Estimates, from a fitted model

Columns: ML-estimated band gap [electron-volts]; ML-estimated atomic volume [Å³/atom]
CaMo₀.₉₇W₀.₀₃O₃: 0.68 11.82
TaAgSe₁.₈S₀.₂O₇: 3.55 14.02
BaTiN₂: 1.64 16.19
Eu0.75Sr14.25B8N25 (R-3c): 2.11 15.88
CaH4O3: 6.72 9.01
BaTi₀.₉₆Si₀.₀₄O₃ (Amm2, #38): 3.41 12.85
SmNb₃S₆: 0.68 19.55
K₃La₀.₉₉Ce₀.₀₁P₂S₈: 3.40 26.7
HoK3V2S8: 1.72 26.4
SrAu₂Se₂: 1.84 25.4
V₀.₇₆Mo₀.₂₄O₂ (P4₂/mnm, #136): 0.46 10.19
CsSnCl₀.₃₂Br₂.₆₈: 1.85 38.2
NaH₃(SeS₃)₂: 2.59 20.0
InSbSe₃: 1.24 26.4
Ca₀.₈Ba₀.₂Al₂Se₂S₂: 4.01 24.2
K₂SiP₂S₆: 2.86 25.1
SrLaBTe₄: 1.39 31.9
K0.18Li2.82BP2O8: 8.22 10.41
BaMnSO: 2.33 21.1
LaIn₇Fe₃S₁₅: 1.15 21.6
Li1.92Na0.08RuO3 (P21/m): 0.19 9.06
CeCd₃Sb₃: 0.24 29.4
EuIr₄In₂Ge₃.₅Sb₀.₅: 0.30 18.91
Rb₂HgSe₂: 2.63 36.0